Q: What does ML-r²SCAN shifted to the HSE06 gap give for Gd2W3O12 (C2/c)?
A: The direct-transition absorption onset at α = 10 × 10⁴ cm⁻¹ is 5.75 eV.

Q: What does ML-r²SCAN shifted to the HSE06 gap give for Cs3 F6 Rh1 (R-3, rhombohedral)?
A: The direct-transition absorption onset at α = 10 × 10⁴ cm⁻¹ is 7.67 eV.